Estimated by a model fitted to DFT

compound	functional	remark	work of separation [J/m²]
Pt(001)–Ti5Si3(10−10) interface	estimated r2SCAN+rVV10	this method has passed no lab check, and failed one on pairs that react	5.5
CaGa2As2(11-20) (R-3m) with a WB(001) (I4_1/amd) overlayer	estimated r2SCAN+rVV10	this method failed a lab check: work of separation	1.8
WN(10-12) (P-6m2) with a Ni3Sn4(001) (C2/m) overlayer	estimated r2SCAN+rVV10	-	3.6
SrBi2O4(100) (C2/m) with a Lu2Sn2O7(110) (Fd-3m) overlayer	estimated r2SCAN+rVV10	-	0.7
Cu2O(111) (Pn-3m) with a FeSn(10-10) (P6/mmm) overlayer	estimated r2SCAN+rVV10	this method failed a lab check: work of separation	1.7
Fm-3m Ir(100) on P-4m2 CdZnTe2(100) [zincblende (110)]	estimated r2SCAN+rVV10	this method failed a lab check: work of separation	2.3
Ag(001)–WB(112) interface	estimated r2SCAN+rVV10	this method has passed no lab check, and failed one on pairs that react	2.3
Cs2PbCl6(100) (Fm-3m) with a FeNi3(100) (Pm-3m) overlayer	estimated r2SCAN+rVV10	this method failed a lab check: work of separation	0.6
Sc2Si2O7(110) (C2/m) with a BaO(100) (Fm-3m) overlayer	estimated r2SCAN+rVV10	-	1
I4/mcm Ir3Si(101) on Fm-3m ZrB12(111)	estimated r2SCAN+rVV10	-	5.3
P6/mmm ScB2(0001) on P-3m1 CaZn2As2(0001)	estimated r2SCAN+rVV10	this method failed a lab check: work of separation	2.2
Na2Te(111) (Fm-3m) with a LaCu2(0001) (P6/mmm) overlayer	estimated r2SCAN+rVV10	this method failed a lab check: work of separation	0.6
Ca4Bi2O(001) (I4/mmm) with a Ca3PN(100) (Pm-3m) overlayer	estimated r2SCAN+rVV10	-	1
MoS2(0001) (P6_3/mmc) with an InGaP2(100) (P-4m2) [zincblende (110)] overlayer	estimated r2SCAN+rVV10	-	0.3
MgH2(100) (P4_2/mnm) with an Ir3Ge7(100) (Im-3m) overlayer	estimated r2SCAN+rVV10	this method failed a lab check: work of separation	1.2
Sr(001)–Ti-terminated CaTiO3(010) interface	estimated r2SCAN+rVV10	this method failed a lab check: a work of adhesion's change between two substrates	1.7
Al(110) (Fm-3m) with a NiSi2(110) (Fm-3m) overlayer	estimated r2SCAN+rVV10	-	2.1
LiF(100) (Fm-3m) with an YB4(110) (P4/mbm) overlayer	estimated r2SCAN+rVV10	this method failed a lab check: work of separation	0.8
Fd-3m C(100) on Fd-3m Gd2Ti2O7(100)	estimated r2SCAN+rVV10	-	1.5
P63/mmc BN(0001) on P63/mmc Na3P(10-10)	estimated r2SCAN+rVV10	-	0.2
SrAl4O7(100) (C2/c) with a SrGeTeO6(11-20) (P312) overlayer	estimated r2SCAN+rVV10	-	1.6
KMgF3(100) (Pm-3m) with a BiCuS2(001) (Pnma) overlayer	estimated r2SCAN+rVV10	-	0.3
Ag(111) on NaCl(110) (rock salt structure)	estimated r2SCAN+rVV10	this method failed a lab check: a work of adhesion's change between two substrates	0.5
ThSe(100) (Fm-3m) with an AuSn(10-11) (P6_3/mmc) overlayer	estimated r2SCAN+rVV10	-	1.5
Cmce Ba2PdF6(100) on Fm-3m CaS(100)	estimated r2SCAN+rVV10	-	0.9
MgO2H2(0001) (P-3m1) with a MoP(10-10) (P-6m2) overlayer	estimated r2SCAN+rVV10	this method failed a lab check: work of separation	0.4
ThOTe(001) (P4/nmm) with an AuSn4(010) (Ccce) overlayer	estimated r2SCAN+rVV10	this method failed a lab check: work of separation	0.4
Pt3Ge(101) (I4/mcm) with a Zr(0001) (P6_3/mmc) overlayer	estimated r2SCAN+rVV10	-	4.9
ZrCoBi(100) (F-43m) with a ZrIr3(100) (Pm-3m) overlayer	estimated r2SCAN+rVV10	this method failed a lab check: work of separation	3.9
SrCO3(101) (Pnma) with a NaF(100) (Fm-3m) overlayer	estimated r2SCAN+rVV10	-	0.3
AlP(100) (F-43m) with a Li2Te(111) (Fm-3m) overlayer	estimated r2SCAN+rVV10	-	0.8
SiC(110) (F-43m) with a MgH2(100) (P4_2/mnm) overlayer	estimated r2SCAN+rVV10	-	3.5